# A fitted model's guesses for materials that may not exist

Calculations on AgNi27Si29W7 (I4mm) with ML-r2SCAN yield a formation energy of -0.36 eV/atom.
With ML-r2SCAN+rVV10, we obtain for CsKTe5 (cesium potassium telluride) (Cm) a predicted band gap of 0.49 eV.
Calculations on Ba3GeO(010) on tetragonal BaTiO3(110) with ML-r2SCAN+rVV10 with HSE06 band edges yield a valence offset (film less substrate) of 3.29 eV.
Calculations on a GaSb0.0625As0.9375/GaP0.75As0.25 heterostructure, pseudomorphic on GaP(001) with ML-HSE06+SOC (remark: this method failed a lab check) yield a hole barrier from the first layer into the second of 0.64 eV.
With ML-r2SCAN, we obtain for LiZn2AlS4 (R-3) a formation energy of -1.19 eV/atom.
With ML-r2SCAN, we obtain for amorphous P48Si19Ti20O13 at 2.638 g/cm³ (remark: a learned potential made the glass) a static dielectric constant of 19.0.
With ML-r2SCAN, we obtain for Cr4Ir4Mn3Ti4V (P-1) a predicted band gap of 0.00 eV.
With ML-r2SCAN, we obtain for intermetallic Y2Au4Zn3In (P-4m2) a plasma frequency of 5.20 eV.
With ML-HSE06, we obtain for Na5YW4O16 (sodium yttrium tungsten oxide) (I4_1/a) a predicted band gap of 6.23 eV.
Calculations on GdCrO3 (R-3c) (at 300 K) with ML-r2SCAN+U yield an isotopically pure lattice thermal conductivity of 3.6 W/(m K).
Calculations on intermetallic Zr6Co2Au (Immm) with ML-r2SCAN (remark: without LO-TO splitting) yield a highest zone-center phonon of 244 cm-1.
With ML-r2SCAN+rVV10 with HSE06 band edges, we obtain for Pt(111) bonded to wurtzite-type BeO(10−10) an electron barrier of 6.16 eV.
With ML-r2SCAN+rVV10, we obtain for C8H17Cl3O4S2 (P2_1) a predicted band gap of 4.54 eV.
With ML-r2SCAN+rVV10 with HSE06 band edges, we obtain for 1L-HfSe2 contacted by Pt(111) (remark: this method failed a lab check) an electron barrier of 0.49 eV.
Calculations on 1L-Bi2Te3 contacted by Cd(0001) with ML-r2SCAN+rVV10 yield a unrelaxed work of separation of 0.47 J/m².
With ML-r2SCAN+rVV10, we obtain for Bi2Sn2Se5 (bismuth tin selenide) (P-3m1) a formation energy of -0.43 eV/atom.
Calculations on BaPtAl6 (P4/mmm) with ML-r2SCAN yield a formation energy of -0.54 eV/atom.
Calculations on Be2O8Te3 (C2) with ML-r2SCAN yield a shear modulus of 30.7 GPa.
Calculations on CaCr2Se4 (calcium chromium selenide) (P2/m) with ML-HSE06 with spin-orbit coupling yield a predicted band gap of 1.13 eV.
Calculations on Se vacancy in AcSeS (Pnma) with ML-r2SCAN with HSE06 band edges (remark: further charges may be stable) yield a transition level above valence band (+1/0) of 0.20 eV.
With ML-r2SCAN, we obtain for B2CaFGe2NaO6 (Cc) (remark: without LO-TO splitting) a highest zone-center phonon of 1355 cm-1.
Calculations on the CdZnTe2(110)/Y3Si5 interface with ML-r2SCAN yield an interface energy of -0.05 J/m².
Calculations on a C-for-P substitution (C_P) in Mg4N12P6Se (P2_1/m) with ML-r2SCAN with HSE06 band edges (remark: further charges may be stable) yield a transition level above valence band (0/-1) of 1.63 eV.
Calculations on LaAl2RhTe6 (lanthanum aluminum rhodium telluride) (Cmc2_1) with ML-HSE06 yield a predicted band gap of 1.12 eV.
Calculations on I4/m Nb5Te4(110) on Pm-3m Mg3NF3(100) with ML-r2SCAN+rVV10 (remark: this method failed a lab check) yield a work of separation of 0.52 J/m².
With ML-r2SCAN, we obtain for a (101) slab of CsVO3 (cesium vanadium oxide) (P2_1) an ionization potential of 6.02 eV.
Calculations on C3Hf4MnS3Ti (C2/c) with ML-HSE06 yield a predicted band gap of 0.00 eV.
With ML-r2SCAN, we obtain for SiO2/HfO2 (amorphous, oxide dipole layer with In/Nb = 75/25) (remark: a learned potential made the glass; this method failed a lab check; the HfO2 is largely crystalline) a threshold shift of -0.121 V.
Calculations on the crystalline TaMoN2/a-Al2O3 interface with ML-r2SCAN (remark: a learned potential made the glass) yield a unrelaxed work of separation of 1.24 J/m².
With ML-r2SCAN+rVV10, we obtain for a (110) slab of Ga14Ni5Ag4P2 (gallium nickel silver phosphide) (P-43m) a work function of 4.49 eV.
With ML-r2SCAN, we obtain for NS3Ti3 (P2_1/m) a predicted band gap of 0.00 eV.
Calculations on amorphous InOxNy (O:N = 61:39) with ML-r2SCAN+rVV10 (remark: a learned potential made the glass) yield a density of 6.82 g/cm³.